Learned estimates of DFT results for known or invented materials (not calculations):

NpZnBa2O6 (Fm-3m) by ML-r2SCAN shifted to the HSE06 gap => V_d 29.2
Zn9Mn3As8O32 (P-1) by ML-r2SCAN+U shifted to the HSE06 gap => V_d 37.5
PdMg2Te2 (I-42d) by ML-r2SCAN shifted to the HSE06 gap+SOC => V_d 8.3
NaHf2Ag2Ge2Cl17 (P-31m) by ML-r2SCAN+rVV10 shifted to the HSE06 gap => V_d 18.1
YScS2Br2 (Pmm2) by ML-r2SCAN+rVV10 shifted to the HSE06 gap => V_d 13.7
C7H7BaNO6 (C2/c) by ML-r2SCAN+rVV10 shifted to the HSE06 gap => V_d 35.6
Sn9H11Br2AsO2 (C2/m) by ML-r2SCAN+rVV10 shifted to the HSE06 gap => V_d 5.99
Sb2SN2Cl12O3 (P-3m1) by ML-r2SCAN+rVV10 shifted to the HSE06 gap => V_d 17.5